Estimates, from a fitted model

Table. ML-estimated fundamental gap [eV].
orthorhombic Ho$_{0.08}$Er$_{0.92}$TeAs (No. 62), 0.54
BaLa3AgS6, 2.48
MgSiSb$_2$, 1.36
Nd$_{1.94}$B$_{0.06}$O$_3$, 4.89
SnO$_{0.9}$S$_{0.1}$, 1.49
CuS3O10, 3.22
ScH$_6$CN$_3$F$_4$, 5.96
NaMnCoO$_4$, 1.28
Zn$_{0.97}$Mn$_{0.03}$S, 3.61
K$_3$Zn$_2$In$_3$O$_8$, 3.13
SiGeS$_3$, 2.71
In$_2$B(AsO$_4$)$_3$, 4.25
SrNd$_6$Ge$_7$O$_{24}$, 4.98
BeSiP$_2$, 2.02
KAu$_{0.95}$Gd$_{0.05}$Br$_4$, 1.89
Zn$_{0.25}$Cd$_{0.75}$Te, 1.63
AgBi$_{0.95}$Y$_{0.05}$O$_2$, 2.35
monoclinic K$_3$La$_{0.97}$Ce$_{0.03}$P$_2$O$_8$ (No. 11), 7.64
CeSc$_{0.4}$Ho$_{0.6}$O$_3$, 2.87
Cs$_4$HgSi$_{0.08}$Se$_{3.92}$HO$_{0.5}$, 1.84
LiIn(TaS$_3$)$_4$, 1.28
CsHfCuTe$_3$, 0.54
PrCdPO, 1.99
P$_{0.97}$Sn$_{0.03}$, 1.13
SrMg$_{0.9}$Zn$_{0.1}$SnSe$_4$, 2.02
Ag$_{0.6}$K$_{0.4}$RhO$_2$, 1.42
GeSe1.7S0.3, 2.34
Na$_2$CdGeO$_4$, 3.69
Ba3La0.97Nd0.03Nb3O12, 4.10
Ba$_{0.3}$Zn$_{0.7}$Se, 2.71
Gd3Ge2O8Cl, 5.05
SmB0.2La0.8Sb2O8, 3.83